Output of a DFT surrogate (not first-principles results)

ML-DFT-r2SCAN gives VPd₆Te₂ (I4mm, no. 107) an elastic modulus (E) of 90 GPa.